{"compound": "YFeRuB2", "space_group": "I-4m2", "system": "(001) surface", "method": "ML-r²SCAN", "surface energy [J/m²]": 1.94}
{"compound": "Sr2NiZrO6 (210)", "space_group": "Fm-3m, cubic", "method": "ML-r2SCAN+U", "surface energy [J/m²]": 1.59}
{"compound": "dysprosium sesquioxide (100)", "space_group": "C2/m, monoclinic", "method": "ML-r²SCAN", "surface energy [J/m²]": 1.26}
{"compound": "Ti2CuSi2 (110)", "space_group": "C2/m, monoclinic", "method": "ML-r²SCAN", "surface energy [J/m²]": 2.03}
{"compound": "ordered K0.5Na0.5Sc5Te4Se4 (001)", "space_group": "C2/m, monoclinic", "method": "ML-r2SCAN+rVV10", "surface energy [J/m²]": 0.30}
{"compound": "Rb5Sc12O8N8", "space_group": "P2/m", "system": "(001) surface", "method": "ML-r2SCAN+rVV10", "surface energy [J/m²]": 0.16}
{"compound": "Zn4TeSe3", "space_group": "Pmn21", "system": "(110) surface", "method": "ML-r2SCAN+rVV10", "surface energy [J/m²]": 0.45}
{"compound": "RuRh2B2 (10-11)", "space_group": "P6_3/mmc, hexagonal", "method": "ML-r²SCAN", "surface energy [J/m²]": 2.35}
{"compound": "calcite-type chromium orthoborate (10-14)", "method": "ML-r²SCAN", "surface energy [J/m²]": 1.21}
{"compound": "BiNiTe (101)", "space_group": "Pmn2_1, orthorhombic", "method": "ML-r²SCAN", "surface energy [J/m²]": 0.42}
{"compound": "Be2CdGe6P6", "space_group": "P21", "system": "(201) surface", "method": "ML-r2SCAN+rVV10", "surface energy [J/m²]": 1.06}
{"compound": "Ca3MgNi4(SO4)8 (001)", "space_group": "C2/m, monoclinic", "method": "ML-r2SCAN+U", "surface energy [J/m²]": 0.60}